These calculated values have been blurred a little, so none is exact

We ran approximate HSE06 on Mg on Ti's site next to N on O's site in anatase TiO2 and found that its binding energy for all-neutral constituents is 2.9 eV.
We ran approximate HSE06 on Zn on Sn's site next to Zn on Sn's site in rutile SnO2 (remark: the host may rearrange around Zn_Sn–Zn_Sn(0)) and found that its binding energy for Zn_Sn(0) + Zn_Sn(0) → Zn_Sn–Zn_Sn(0) is 2.08 eV.
We ran approximate HSE06 on a nearest-neighbor pair of beryllium on the carbon site and arsenic replacing a carbon atom in C (Fd-3m) and found that its binding energy (positive if they attract) (As_C(+1) + Be_C(-1) → As_C–Be_C(0)) is 2.45 eV.
We ran approximate HSE06 on a single Be atom replacing Si next to substitutional B on the Si site in 4H-SiC (P63mc) and found that its charge-conserving binding energy for B_Si(-1) + Be_Si(-1) → B_Si–Be_Si(-2) is -0.23 eV.
We ran approximate HSE06 on the O_P-S_P pair in zinc-blende InP (remark: the host may rearrange around O_P–S_P(0)) and found that its binding energy with pair and constituents neutral is 0.59 eV.
When a complex of a H atom at an interstitial site and a H interstitial in cuprite Cu2O is calculated with approximate HSE06 (remark: the host may rearrange around H_i–H_i(-2); the host may rearrange around H_i(-1)), the reaction energy gain for H_i(-1) + H_i(-1) → H_i–H_i(-2) is 0.61 eV.
We ran approximate HSE06 on N on O's site next to a vacancy of O in rutile GeO2 and found that its stabilization energy of the pair in N_O(-1) + v_O(+2) → N_O–v_O(+1) is 1.65 eV.
We ran approximate HSE06 on a lutetium atom occupying a hafnium site paired with a sulfur atom occupying an oxygen site in monoclinic HfO2 (P21/c) (remark: a level of Lu_Hf–S_O may be missing) and found that its energy lowering upon pairing, Lu_Hf(-1) + S_O(+2) → Lu_Hf–S_O(+1) is 0.92 eV.
We ran approximate HSE06 on the nearest-neighbour configuration of one Zr atom in place of a host La atom and a single H interstitial in A-type La2O3 and found that its pair binding energy (Zr_La(-1) + H_i(-1) → Zr_La–H_i(-2)) is 0.45 eV.
We ran approximate HSE06 on the O_Se-H_i pair in 2H-WSe2 and found that its binding energy for O_Se(0) + H_i(0) + e⁻ → O_Se–H_i(-1) is 0.19 eV.
When the Mg_Ga-O_N complex in hexagonal GaN is calculated with approximate HSE06, the neutral-state association energy is 3.49 eV.
We ran approximate HSE06 on the Mn_i defect immediately neighbouring Ga occupying one Si site in silicon and found that its complex binding energy for total charge +1 is 1.1 eV.
We ran approximate HSE06 on Ca on Zr's site next to Sr on Zr's site in monoclinic ZrO2 (remark: the host may rearrange around Ca_Zr–Sr_Zr(+1); a lower state of Ca_Zr–Sr_Zr(+1) may be missing; the host may rearrange around Ca_Zr(0); the host may rearrange around Sr_Zr(0)) and found that its association energy for Ca_Zr(0) + Sr_Zr(0) + h⁺ → Ca_Zr–Sr_Zr(+1) is 1.92 eV.
We ran approximate HSE06 on yttrium on the hafnium site beside tungsten replacing a hafnium atom in HfZrO4 (Pc) (an ordered alloy) (remark: some electrons of W_Hf–Y_Hf(-5) may be the host's own; W_Hf–Y_Hf(-5) may not be converged; some electrons of W_Hf(-4) may be the host's own) and found that its binding energy (positive if they attract) (W_Hf(-4) + Y_Hf(-1) → W_Hf–Y_Hf(-5)) is -0.21 eV.
We ran approximate HSE06 on a vacancy on the O sublattice directly beside Li substituting for Mg in MgO (Fm-3m) and found that its binding energy (positive if they attract) (Li_Mg(-1) + v_O(+1) → Li_Mg–v_O(0)) is 0.44 eV.
We ran approximate HSE06 on the S_As-Zn_Ga complex in zinc-blende GaAs and found that its binding energy of the 0 complex is 1.03 eV.
When Sb on Ge's site next to Si on Ge's site in diamond-cubic Ge is calculated with approximate HSE06, the binding energy (positive if they attract) (between neutral defects) is 0.13 eV.
We ran approximate HSE06 on one Hf atom in place of a host In atom with the In monovacancy as its nearest neighbour in bixbyite In2O3 and found that its binding energy (positive if they attract) (Fermi level at the conduction band's bottom) is 1.6 eV.
We ran approximate HSE06 on Al on Ga's site next to Zn on Ga's site in monoclinic Ga2O3 and found that its neutral-state association energy is 0.06 eV.
We ran approximate HSE06 on the H_i defect in the first coordination shell of the Al_Si substitutional defect in hafnon (HfSiO4) and found that its complex binding energy, Al_Si(0) + H_i(+1) → Al_Si–H_i(+1) is 0.74 eV.
When a Zn vacancy beside a vacant O site in zincite (ZnO) is calculated with approximate HSE06, the binding energy (positive if they attract) (Fermi level at mid-gap) is 2.91 eV.
We ran approximate HSE06 on the S_N-V_N complex in cubic BN (remark: S_N–v_N can rearrange into a lower defect; v_N can rearrange into a lower defect) and found that its binding energy (positive if they attract) (S_N(+1) + v_N(0) → S_N–v_N(+1)) is 0.83 eV.
When the Be_Al-Zr_Al pair in wurtzite AlN is calculated with approximate HSE06, the binding energy (positive if they attract) (Be_Al(0) + Zr_Al(+1) → Be_Al–Zr_Al(+1)) is 0.09 eV.
We ran approximate HSE06 on substitutional B on the Si sublattice next to interstitial O in β-Si3N4 (remark: B_Si–O_i(+1) can rearrange into a lower defect; B_Si–O_i can rearrange into a lower defect) and found that its defect-pair binding energy for B_Si(0) + O_i(+1) → B_Si–O_i(+1) is 1.25 eV.